Values estimated by a neural network for possibly hypothetical materials:

crystal & space group & system & functional & result \\
\hline
orthorhombic Al2 Li1 Rh1 & Cmcm & - & ML-r²SCAN, quasi-harmonic to first order & direction-averaged linear expansion coefficient α_L(300 K) computed with the r2SCAN functional 12.8 ×10⁻⁶ K⁻¹ \\
monoclinic Mg1 O6 Sn1 Y2 & P2₁/c & diffusion of interstitial Mg, ion charge: 2, path: the easiest & ML-HSE06 on a learned potential's paths & migration energy 1.10 eV \\